Estimates, from a fitted model

Columns: ML-estimated shear modulus G [gigapascals]; ML-estimated atomic volume [Å³]
Mg<sub>3</sub>Sb<sub>1.99</sub>S<sub>0.01</sub> = 15.4 26
Ni<sub>2</sub>S<sub>4</sub>Si = 40.5 16.5
Hf3Mn2Sn6 = 53 20
Cl<sub>10</sub>Na<sub>4</sub>Pd<sub>3</sub> = 7.7 24
Ti<sub>3</sub>Ga<sub>0.033</sub>Al<sub>1.067</sub>C<sub>1.8</sub> = 123 13.0
BaV2Ni2H2O9 = 41.1 11.6
La2Al3Sn3Mo3 = 53 21
Li3TmAs2 = 46.2 17.4
MoTiV = 56 15.5
Ca<sub>2</sub>GeO<sub>6</sub>Zr = 96 11.6
RbCaSb = 11.0 40
Fe<sub>3</sub>In<sub>2</sub>O<sub>12</sub>Si<sub>3</sub> = 69 10.8
Nb0.08Hf0.92C0.967 = 193 12.7
Cr<sub>2</sub>NbO<sub>8</sub>Sb = 109 10.8
F<sub>3</sub>NaSn = 11.7 16.6
Ir<sub>6</sub>Mo<sub>15</sub>Si<sub>2</sub>Ta<sub>9</sub> = 127 15.6
Sc3Mn2Al6 = 67 16.8
Cs2Mo2PbS8 = 8.8 29
SiZn<sub>2</sub>H<sub>1.96</sub>O<sub>5</sub>F<sub>0.04</sub> = 26.5 11.5
AgIr<sub>2</sub> = 102 15.0
AsF<sub>2</sub>H<sub>6</sub>NaO<sub>3</sub>Se = 9.3 11.9
H<sub>2</sub>N [Fm-3m] = 7.5 7.8
CrCuK<sub>2</sub>O<sub>5</sub> = 15.3 15.7
B5.7Te0.3Sb = 136 11.0
Zn<sub>0.74</sub>Mn<sub>0.009</sub>Co<sub>0.171</sub>Mg<sub>0.08</sub>Ga<sub>2</sub>O<sub>4</sub> [Fd-3m] = 81 10.4
CeZn13 = 51 16.1
CaGe<sub>2</sub>MgO<sub>6</sub> = 62 11.7
AlMoRu<sub>2</sub> = 122 14.0
MnH9O2Cl3S2 = 8.0 13.8
Nb<sub>0.85</sub>Co<sub>0.2</sub>Ni<sub>0.8</sub>Sb = 62 17.7
F<sub>3</sub>I [Cmc2<sub>1</sub>] = 8.8 17.3
C<sub>2</sub>NaRh = 35.2 14.7